Estimates, from a fitted model

# ML-estimated elastic stiffness c_11 [GPa]; ML-estimated Debye temperature [K]; ML-estimated formation enthalpy [eV/atom]; ML-estimated Vickers hardness [gigapascals]
Y3Tl (Pm-3m): 80 207 -0.37 1.3
Pd1 Si2 V1: 260 453 -0.49 7.5
Ga1 Ni2 Y1: 170 313 -0.54 5.9
Cr1 Ni1 Pt1 (Fm-3m): 300 369 -0.14 2.6
Zr0.78Y0.22O1.909: 330 559 -3.82 13
NbTaV: 260 274 -0.06 4.5
Fe0.01Co0.99CO3: 250 551 -1.50 4.2
Zr0.9Y0.1O1.909: 370 551 -3.80 14
Al1 Pd4 Zn1: 230 316 -0.66 5.1
F1 Rh1 S1: 170 306 -1.14 6.0
Al0.33Pt3.67: 360 242 -0.18 1.8
Rh0.94Cr0.06: 410 474 0.00 1.6
ordered Si0.5Ge0.5O2 (I-4): 76 410 -2.55 9
Gd2 Tl2 W1: 110 186 -0.28 2.0
Cs0.1Na0.9Br: 38 200 -1.89 0.16
Lu1 Zn12: 170 346 -0.20 3.9
MnFe0.5Si2.5: 320 703 -0.32 10
B2Pb2O7: 190 342 -1.68 6.2
VRuNb: 360 408 -0.27 6.3
NaBaF3: 100 352 -3.71 1.0
Ti0.96I0.04: 160 368 -0.08 2.3
Ca4Ag0.948Mg0.92Al0.08: 44 238 -0.18 1.2
Ti0.36V0.64 (Im-3m): 160 298 -0.03 3.4
CuTaO2: 300 345 -1.98 7.4